Estimates from a network trained on simulations for possibly hypothetical materials

- GaAs1−xSbx (x = 0.5)–Al0.4375Ga0.5625As0.625P0.375 heterointerface, pseudomorphic on InP(110): ML-HSE06 with spin–orbit coupling (remark: this method failed a lab check) conduction band offset (Al0.4375Ga0.5625As0.625P0.375 relative to GaAs0.5Sb0.5) 0.04 eV
- monolayer GaSe on AuAl2(111): ML-r2SCAN+rVV10 with HSE06 band edges (remark: this method failed a lab check) electron Schottky barrier 0.74 eV